Rough figures, taken from calculations and perturbed at random.

System: a defect pair of tungsten replacing hafnium and nitrogen replacing oxygen in ordered Hf0.5Zr0.5O2 (Pc, ordered alloy phase) (remark: a level of N_O–W_Hf may be missing); functional: approximate r²SCAN; transition level above valence band (0/-1): 3.19 eV.
The approximate HSE prediction for the transition level above valence band (0/-2) of Zn on Ga's site next to a vacancy of As in zinc-blende GaAs (F-43m) (remark: the host may rearrange around Zn_Ga–v_As(-2)) is 1.22 eV.
For a defect pair of the hydrogen interstitial and carbon replacing silicon in zinc blende Si0.5Ge0.5 (F-43m, ordered alloy phase) (remark: C_Si–H_i(-1) can rearrange into a lower defect; C_Si–H_i can rearrange into a lower defect), we find the approximate r²SCAN transition level above valence band (0/-1) to be about 0.1 eV.
Going by approximate r²SCAN, the transition level above valence band (+1/0) for lanthanum replacing aluminum in α-Al2O3 (R-3c) should be about 0.05 eV.
The value we adopt for the approximate PBE0 transition level above valence band (-1/-2) of N on O's site next to N on O's site in wurtzite ZnO (P63mc) is 3.02 eV.
According to approximate HSE, the transition level above valence band (-1/-2) for a defect pair of an oxygen-site vacancy and fluorine replacing oxygen in sinoite (Si2N2O) equals 6.0 eV.
The transition level above valence band (+1/-2) obtained with approximate HSE for a defect pair of a hafnium-site vacancy and tungsten replacing hafnium in m-HfO2 (remark: the host may rearrange around W_Hf–v_Hf(+1); W_Hf–v_Hf can rearrange into a lower defect) is 1.06 eV.
